Estimates for ideal, clean interfaces

Within ML-r²SCAN+rVV10, a film of MnIr(112) on RbCaF3(110) (remark: this method failed a lab check: work of separation) is found to have a work of separation W_sep of 0.93 J m⁻². Within ML-r²SCAN+rVV10, a film of Ti2AlN(10-10) on BaMoO3(100) is found to have a work of separation W_sep of 1.95 J m⁻². a film of MgAl2O4(111) on RuP2(010) was studied in ML-r²SCAN+rVV10, where its work of separation W_sep equals 1.54 J m⁻². a film of Pt6Si5(001) on AgAlSe2(103) was studied in ML-r²SCAN+rVV10 (remark: this method failed a lab check: work of separation), where its work of separation W_sep equals 1.38 J m⁻². Within ML-r²SCAN+rVV10, a film of Cr(110) on HfB12(110) is found to have a work of separation W_sep of 5.33 J m⁻². a film of CaAg(010) on MoP2(010) was studied in ML-r²SCAN+rVV10, where its work of separation W_sep equals 1.84 J m⁻². Pt(111)/W2C(101) was studied in ML-r²SCAN+rVV10 (remark: this method has passed no lab check, and failed one on pairs that react), where its work of separation W_sep equals 4.49 J m⁻². a film of W2C(101) on Sr2NI(0001) was studied in ML-r²SCAN+rVV10 (remark: this method failed a lab check: work of separation), where its work of separation W_sep equals 0.65 J m⁻². Within ML-r²SCAN+rVV10, a film of HfMo2(110) on Co2Si(100) is found to have a work of separation W_sep of 5.81 J m⁻². Within ML-r²SCAN+rVV10, a film of ZrRh3(100) on KF(100) (remark: this method failed a lab check: work of separation) is found to have a work of separation W_sep of 0.94 J m⁻². Fm-3m LaSb(100) on P-3m1 HfS2(0001) was studied in ML-r²SCAN+rVV10 (remark: this method failed a lab check: work of separation), where its work of separation W_sep equals 0.52 J m⁻². Ir(111) on Ca-ended CaTiO3(010) (orthorhombic perovskite structure) was studied in ML-r²SCAN+rVV10 (remark: this method failed a lab check: a work of adhesion's change between two substrates), where its work of separation W_sep equals 1.22 J m⁻².